| formula | symmetry | system | method | remark | result |
|---|---|---|---|---|---|
| bilayer of TeAs₂ | - | - | ML-r²SCAN+rVV10 | this method failed a lab check | work of separation 0.333 J/m² |
| monoclinic TaMnCa₂O₆ | P2₁/m, #11 | neutral V_{O} defect, O-rich growth conditions | ML-r²SCAN+U | - | defect formation energy 4.11 eV |
| orthorhombic GaRhHf | Pnma, #62 | - | ML-DFT-r2SCAN | - | mean linear thermal expansion at 300 K 9.4 ppm/K |
| YAs/InAlAs₂ (001) Schottky contact | - | - | ML-DFT-r2SCAN | - | interface energy 0.70 J/m² |